Estimated by a model fitted to DFT

{"compound": "P-3m1 Hf2N2S(0001) on Fm-3m PbS(111)", "method": "surrogate r2SCAN+rVV10", "ideal work of separation [J/m^2]": 0.41}
{"compound": "Ni3N (10-11) on top of Ni3Se2 (10-11)", "method": "surrogate r2SCAN+rVV10", "ideal work of separation [J/m^2]": 2.48}
{"compound": "Al (110) on top of V2AlC (0001)", "method": "surrogate r2SCAN+rVV10", "ideal work of separation [J/m^2]": 3.91}
{"compound": "ScAuSn (110) on top of La2SiO5 (010)", "method": "surrogate r2SCAN+rVV10", "ideal work of separation [J/m^2]": 1.36}
{"compound": "TiSi2 (021) [Cmcm] on top of CaZn2P2 (0001)", "method": "surrogate r2SCAN+rVV10", "remark": "this method failed a lab check: work of separation", "ideal work of separation [J/m^2]": 1.14}
{"compound": "Co2FeAl (111) on top of Hf2Si (211)", "method": "surrogate r2SCAN+rVV10", "ideal work of separation [J/m^2]": 4.5}
{"compound": "Re (10-10) on top of PdSb2 (111)", "method": "surrogate r2SCAN+rVV10", "ideal work of separation [J/m^2]": 2.89}
{"compound": "HfC (100) on top of MoSi2 (101)", "method": "surrogate r2SCAN+rVV10", "ideal work of separation [J/m^2]": 2.53}
{"compound": "I4/mcm Ta2Ni(211) on R-3m B6As(10-11)", "method": "surrogate r2SCAN+rVV10", "remark": "this method failed a lab check: work of separation", "ideal work of separation [J/m^2]": 4.17}
{"compound": "Tl (0001) on a spinel-type ZnGa2O4 (001) substrate", "method": "surrogate r2SCAN+rVV10", "remark": "this method failed a lab check: a work of adhesion's change between two substrates", "ideal work of separation [J/m^2]": 0.85}
{"compound": "P63/mmc MoSe2(0001) on P42/ncm AuBr(001)", "method": "surrogate r2SCAN+rVV10", "ideal work of separation [J/m^2]": 0.23}
{"compound": "HfRu (110) on top of BaGeO3 (001)", "method": "surrogate r2SCAN+rVV10", "remark": "this method failed a lab check: work of separation", "ideal work of separation [J/m^2]": 1.62}
{"compound": "Fm-3m Ag(110) on I-42m Cu2HgSiTe4(103)", "method": "surrogate r2SCAN+rVV10", "remark": "this method failed a lab check: work of separation", "ideal work of separation [J/m^2]": 1.16}
{"compound": "CoSi (111) on top of TaC (100)", "method": "surrogate r2SCAN+rVV10", "ideal work of separation [J/m^2]": 3.41}
{"compound": "WB (001) on top of Mo2N (100)", "method": "surrogate r2SCAN+rVV10", "ideal work of separation [J/m^2]": 4.01}
{"compound": "P4/mmm TiAl(001) on Pnma BiF3(010)", "method": "surrogate r2SCAN+rVV10", "remark": "this method failed a lab check: work of separation", "ideal work of separation [J/m^2]": 3.35}
{"compound": "TaP (103) on top of Ir2P (111)", "method": "surrogate r2SCAN+rVV10", "ideal work of separation [J/m^2]": 3.25}
{"compound": "LiRhO2 (0001) on top of Si (110)", "method": "surrogate r2SCAN+rVV10", "ideal work of separation [J/m^2]": 0.97}
{"compound": "hexagonal NbN (10-10) on top of Ca4P2O (001)", "method": "surrogate r2SCAN+rVV10", "remark": "this method failed a lab check: work of separation", "ideal work of separation [J/m^2]": 1.28}
{"compound": "LaSb (100) on top of Ca2Ge (100)", "method": "surrogate r2SCAN+rVV10", "remark": "this method failed a lab check: work of separation", "ideal work of separation [J/m^2]": 0.91}
{"compound": "K (110) on an Y-terminated aluminium diboride-type YB2 (0001) substrate", "method": "surrogate r2SCAN+rVV10", "remark": "this method has passed no lab check, and failed one on pairs that react", "ideal work of separation [J/m^2]": 0.58}
{"compound": "P21/m Bi2In4S9(001) on P-4m2 Ga2AsP(112) [zincblende (110)]", "method": "surrogate r2SCAN+rVV10", "ideal work of separation [J/m^2]": 1.01}
{"compound": "SrF2 (110) on top of ScAlN2 (010) [wurtzite (10-10)]", "method": "surrogate r2SCAN+rVV10", "ideal work of separation [J/m^2]": 1.18}
{"compound": "MnAl (001) on top of ZrTe (11-20)", "method": "surrogate r2SCAN+rVV10", "ideal work of separation [J/m^2]": 2.32}
{"compound": "Pt (001) on a Sr-terminated cubic perovskite-type SrMoO3 (001) substrate", "method": "surrogate r2SCAN+rVV10", "remark": "this method has passed no lab check, and failed one on pairs that react", "ideal work of separation [J/m^2]": 2.01}
{"compound": "P63/mmc Mo2GaC(10-12) on P42/mnm NiF2(100)", "method": "surrogate r2SCAN+rVV10", "remark": "this method failed a lab check: work of separation", "ideal work of separation [J/m^2]": 0.88}
{"compound": "K (100) on top of ZrTe (11-20)", "method": "surrogate r2SCAN+rVV10", "ideal work of separation [J/m^2]": 0.61}
{"compound": "Fm-3m ThO2(111) on R-3c Al2O3(0001)", "method": "surrogate r2SCAN+rVV10", "ideal work of separation [J/m^2]": 1.56}
{"compound": "NbIr3 (110) on top of WO3 (001)", "method": "surrogate r2SCAN+rVV10", "remark": "this method failed a lab check: work of separation", "ideal work of separation [J/m^2]": 1.53}
{"compound": "Pm-3m HoRh(110) on P4/nmm BiOF(001)", "method": "surrogate r2SCAN+rVV10", "remark": "this method failed a lab check: work of separation", "ideal work of separation [J/m^2]": 1.56}
{"compound": "NiMnSb (100) on top of CsBr (110)", "method": "surrogate r2SCAN+rVV10", "remark": "this method failed a lab check: work of separation", "ideal work of separation [J/m^2]": 0.63}
{"compound": "Fe3Al2Si4 (010) on top of rhombohedral GeTe (11-20)", "method": "surrogate r2SCAN+rVV10", "remark": "this method failed a lab check: work of separation", "ideal work of separation [J/m^2]": 1.73}